Estimated by a model fitted to DFT

P63/mmc Zr(10-10) on Pnma Ru4Si3(001)
functional: surrogate r²SCAN+rVV10
work of separation: 4.55 J/m²

tetragonal CuGaSe$_2$ (101) on tetragonal ZnGeAs$_2$ (101)
functional: surrogate r²SCAN+rVV10
work of separation: 0.63 J/m²

bcc Na (110) on tetragonal Sn (101)
functional: surrogate r²SCAN+rVV10
work of separation: 1 J/m²

orthorhombic SrCaSn (001) on orthorhombic AlGaN$_2$ (100) [wurtzite (11-20)]
functional: surrogate r²SCAN+rVV10
work of separation: 1.41 J/m²

Pmmn Cu3Sn(021) on Pm-3m TaIr3(100)
functional: surrogate r²SCAN+rVV10
work of separation: 3.78 J/m²

Mo$_2$N (001) (anti-anatase type)/Al$_3$Sc (111) interface
functional: surrogate r²SCAN+rVV10
remark: this method has passed no lab check, and failed one on pairs that react
work of separation: 3.06 J/m²

MAX-phase Ti$_2$AlN (0001) on cubic ScPt$_3$ (100)
functional: surrogate r²SCAN+rVV10
work of separation: 5.83 J/m²

fluorite-type PtIn$_2$ (110) on orthorhombic ScGe (010)
functional: surrogate r²SCAN+rVV10
work of separation: 1.73 J/m²

monoclinic Pt$_6$Si$_5$ (001) on hexagonal Re (10$\bar{1}$0)
functional: surrogate r²SCAN+rVV10
work of separation: 4.61 J/m²

Pnma FeB(210) on I4/mmm Pt2Si(100)
functional: surrogate r²SCAN+rVV10
work of separation: 2.83 J/m²

cubic ZrRu (110) on fcc Pb (111)
functional: surrogate r²SCAN+rVV10
work of separation: 2.29 J/m²

β′-TaRu (101) on hcp Lu (0001)
functional: surrogate r²SCAN+rVV10
work of separation: 3.79 J/m²

zinc-blende ZnTe (110) on orthorhombic GeS (001)
functional: surrogate r²SCAN+rVV10
work of separation: 0.26 J/m²

fcc Al (100) on orthorhombic Sb$_2$S$_3$ (101)
functional: surrogate r²SCAN+rVV10
remark: this method failed a lab check: work of separation
work of separation: 0.86 J/m²

Re-terminated ReB$_2$ (0001) (rhenium diboride type)/Cu (111) interface
functional: surrogate r²SCAN+rVV10
remark: this method has passed no lab check, and failed one on pairs that react
work of separation: 4.06 J/m²

tetragonal LuPO$_4$ (100) on trigonal MgBr$_2$ (0001)
functional: surrogate r²SCAN+rVV10
work of separation: 0.22 J/m²

Im-3m V(110) on Ibam Ba2ZnBi2(110)
functional: surrogate r²SCAN+rVV10
remark: this method failed a lab check: work of separation
work of separation: 1.32 J/m²

pyrite-type CuS$_2$ (100) on C-type Pr$_2$O$_3$ (100)
functional: surrogate r²SCAN+rVV10
remark: this method failed a lab check: work of separation
work of separation: 1.24 J/m²

hexagonal WC (10$\bar{1}$0) on hexagonal YCu$_5$ (11$\bar{2}$1)
functional: surrogate r²SCAN+rVV10
work of separation: 3.95 J/m²

cubic TmMg (110) on tetragonal InGaSb$_2$ (001) [zincblende (100)]
functional: surrogate r²SCAN+rVV10
remark: this method failed a lab check: work of separation
work of separation: 2.05 J/m²

orthorhombic V$_2$MoO$_8$ (010) on α-GaGeTe (0001)
functional: surrogate r²SCAN+rVV10
work of separation: 0.33 J/m²

P4/nmm BaHBr(001) on I23 Bi12SiO20(100)
functional: surrogate r²SCAN+rVV10
work of separation: 0.43 J/m²

rhombohedral Ba$_2$PCl (0001) on rhombohedral Sr$_2$NI (0001)
functional: surrogate r²SCAN+rVV10
work of separation: 0.68 J/m²

ε-GaSe (0001) on hexagonal GaS (0001)
functional: surrogate r²SCAN+rVV10
work of separation: 0.27 J/m²

cubic RhSi (100) on orthorhombic SrZnO$_2$ (101)
functional: surrogate r²SCAN+rVV10
remark: this method failed a lab check: work of separation
work of separation: 1.34 J/m²

tetragonal TeO$_2$ (110) on tetragonal CuGaSe$_2$ (101)
functional: surrogate r²SCAN+rVV10
work of separation: 0.64 J/m²

orthorhombic NiGe (101) on hexagonal Ni$_3$N (0001)
functional: surrogate r²SCAN+rVV10
work of separation: 3.87 J/m²

Li(110) on TiAl-ended Ti3AlN(111) (antiperovskite structure)
functional: surrogate r²SCAN+rVV10
remark: this method has passed no lab check, and failed one on pairs that react
work of separation: 1.85 J/m²

orthorhombic Pd3B(110) grown on hexagonal BaNiO3(11-20)
functional: surrogate r²SCAN+rVV10
remark: this method failed a lab check: work of separation
work of separation: 2.03 J/m²

P4/mmm MnPt(110) on Fm-3m HoS(100)
functional: surrogate r²SCAN+rVV10
work of separation: 1.99 J/m²

AlB2-type YSi$_2$ (10$\bar{1}$0) on tetragonal ZnSiAs$_2$ (100)
functional: surrogate r²SCAN+rVV10
remark: this method failed a lab check: work of separation
work of separation: 1.52 J/m²

cubic Ba$_3$SnO (110) on tetragonal TaP (103)
functional: surrogate r²SCAN+rVV10
work of separation: 1.15 J/m²